Rough figures, taken from calculations and perturbed at random

We ran approximate DFT-HSE06 on a pair made of Ti replacing Si and O at an interstitial site in 4H-SiC in P6<sub>3</sub>mc and found that its binding energy E<sub>b</sub> for (Ti<sub>Si</sub>–O<sub>i</sub>)<sup>+1</sup> formed from Ti<sub>Si</sub><sup>0</sup> + O<sub>i</sub><sup>+1</sup> (positive if bound) is 1.24 eV.
When a pair made of Ti replacing Al and Y replacing Al in α-Al<sub>2</sub>O<sub>3</sub> in R-3c is calculated with approximate DFT-HSE06, the (0/−1) level relative to the valence band maximum is 6.2 eV.
We ran approximate DFT-HSE06 on a pair made of Ga replacing Al and Li replacing Al in wurtzite AlN in P6<sub>3</sub>mc and found that its binding energy E<sub>b</sub> for (Ga<sub>Al</sub>–Li<sub>Al</sub>)<sup>-1</sup> formed from Ga<sub>Al</sub><sup>0</sup> + Li<sub>Al</sub><sup>-1</sup> (positive if bound) is 0.26 eV.
When a pair made of substitutional Bi and substitutional Bi in Ge-I is calculated with approximate DFT-HSE06, the binding energy E<sub>b</sub> for (Bi<sub>Ge</sub>–Bi<sub>Ge</sub>)<sup>0</sup> formed from Bi<sub>Ge</sub><sup>+1</sup> + Bi<sub>Ge</sub><sup>+1</sup> + 2 e⁻ (positive if bound) is 0.44 eV.